Estimates, from a fitted model

Each compound, then its ML-estimated energy gap [eV]
YCsGeS4 | 3.3
Zn0.76Mn0.24In2Te4 | 1.3
CaIn2P4O14 | 4.6
Mg2KBI2O3 | 5.8
Ba3As3BrO10 | 4.7
MoB2Ca6O12 | 3.6
VS2F | 1.1
Cd3TbP3 | 1.0
Ba2Ca2Lu4O10 | 4.9
Li1.84Zr0.16SrSiSe4 | 2.8
MnAs2O4 | 3.2
KBi2Se3Cl | 1.0
H6GaO4Cl | 6.1
BaLi2Sn0.92Ge0.08Se4 (I-42m, tetragonal) | 2.2
W2Pb3Cu3O15 | 2.0
Sn0.942Ga0.0367Cr0.0023Te | 0.25
AlK3SiO5 | 5.7
RbCa0.95Sr0.05F3 | 10.8
Sr0.999Eu0.001BrI | 5.6
AlGaGd4S9 | 2.9
PrDyV2O8 (I41/amd) | 3.4
Eu4SeO3 | 1.4
Pb3Bi2Se6 | 0.23
SiPb2S2O6 | 3.7
Zn0.94Na0.06O (P63mc, hexagonal) | 3.2
Zn2CeP2S7 | 2.5
Mg2Ge0.3Si0.7 | 0.75
Si0.29Sn0.71Cu2S3 | 1.3
Cd0.9Zn0.1Yb2S4 | 2.4
K3Sb3As2Se9 | 1.5
Lu0.67Dy0.33VO4 | 3.6
Rb1.95Cs0.05TaCl6 | 1.5